These calculated values have been blurred a little, so none is exact

Crystal & Space group & System & Method & Remark & Result \\
\hline
baddeleyite (zirconium(IV) oxide) & - & Ti–Si complex (Ti_{Zr}–Si_{Zr}) & approximate HSE06 & the host may rearrange around Si_Zr–Ti_Zr(+2) & binding energy of the complex ((Si_{Zr}–Ti_{Zr})^{••} formed from Si_{Zr}^{•} + Ti_{Zr}^{•}, positive means attraction) 0.39 eV \\
elemental silicon (Si) & - & Sn–Sn complex (Sn_{Si}–Sn_{Si}) & approximate HSE06 & - & binding energy of the complex ((Sn_{Si}–Sn_{Si})^{×} formed from Sn_{Si}^{×} + Sn_{Si}^{×}, positive means attraction) 0.01 eV \\
alpha-Al2O3 & R-3c & C on Al's site next to a vacancy of Al & approximate HSE06 & C_Al–v_Al(-3) may not be converged; v_Al can rearrange into a lower defect & binding energy of the complex ((C_{Al}–V_{Al})′′′ formed from C_{Al}^{×} + V_{Al}′′′, positive means attraction) 1.03 eV \\
4H-SiC & P63mc & interstitial N next to interstitial N & approximate HSE06 & the host may rearrange around N_i–N_i(+2); N_i can rearrange into a lower defect & binding energy of the complex ((N_{i}–N_{i})^{••} formed from N_{i}^{•} + N_{i}^{•}, positive means attraction) 3.6 eV \\
aluminium nitride (AlN) & - & Ca–C complex (Ca_{Al}–C_{N}) & approximate HSE06 & C_N–Ca_Al(+4) may not be converged; C_N(+5) may not be converged & binding energy of the complex (p-type limit, EF = Ev, positive means attraction) 2.84 eV \\
baddeleyite-type hafnium(IV) oxide & - & F–Zr complex (F_{i}–Zr_{Hf}) & approximate HSE06 & the host may rearrange around Zr_Hf–F_i(0); Zr_Hf–F_i can rearrange into a lower defect; the host may rearrange around F_i(0); F_i can rearrange into a lower defect & binding energy of the complex ((Zr_{Hf}–F_{i})^{×} formed from Zr_{Hf}^{×} + F_{i}^{×}, positive means attraction) 0.1 eV \\
gallium mononitride (GaN) & - & C–C complex (C_{N}–C_{Ga}) & approximate HSE06 & - & binding energy of the complex (neutral pair from neutral constituents, positive means attraction) 4.01 eV \\
zinc monoxide (ZnO) & - & F–Cu complex (F_{O}–Cu_{Zn}) & approximate HSE06 & - & binding energy of the complex ((Cu_{Zn}–F_{O})^{×} formed from Cu_{Zn}^{×} + F_{O}^{•} + e⁻, positive means attraction) 0.72 eV \\
2H-WS2 & P63/mmc & Re on W's site next to interstitial H & approximate HSE06 & the donor level of Re_W is probably too deep & binding energy of the complex (neutral pair from neutral constituents, positive means attraction) 0.87 eV \\
zinc blende boron nitride & - & S–C complex (S_{N}–C_{N}) & approximate HSE06 & - & binding energy of the complex ((C_{N}–S_{N})^{×} formed from C_{N}′ + S_{N}^{•}, positive means attraction) 0.78 eV \\
C & Fd-3m & As on C's site next to As on C's site & approximate HSE06 & - & binding energy of the complex (EF = Ev + Eg/2, positive means attraction) -3.29 eV \\
ordered Hf0.5Zr0.5O2 & Pc & Ga–C complex (Ga_{Hf}–C_{O}), ordered alloy phase & approximate HSE06 & the host may rearrange around C_O–Ga_Hf(+5); C_O–Ga_Hf(+5) may not be converged; the host may rearrange around C_O(+6); C_O(+6) may not be converged & binding energy of the complex ((C_{O}–Ga_{Hf})^{•••••} formed from C_{O}^{••••••} + Ga_{Hf}′, positive means attraction) 2.98 eV \\
alpha-quartz SiO2 & P3221 & N on O's site next to interstitial Na & approximate HSE06 & - & binding energy of the complex (neutral pair from neutral constituents, positive means attraction) 4.49 eV \\
CuAu-I ordered In0.5Ga0.5As & P-4m2 & vacancy–Te complex (V_{In}–Te_{As}), ordered alloy phase & approximate HSE06 & v_In can rearrange into a lower defect & binding energy of the complex (neutral pair from neutral constituents, positive means attraction) 1.68 eV \\
beta-Si3N4 & P63/m & C on N's site next to interstitial O & approximate HSE06 & - & binding energy of the complex ((C_{N}–O_{i})^{•} formed from C_{N}^{•} + O_{i}^{×}, positive means attraction) 1.53 eV \\
cubic scandium sesquioxide & Ia-3 & Si–N complex (Si_{Sc}–N_{O}) & approximate HSE06 & - & binding energy of the complex ((N_{O}–Si_{Sc})′′ formed from N_{O}′ + Si_{Sc}′, positive means attraction) 0.28 eV \\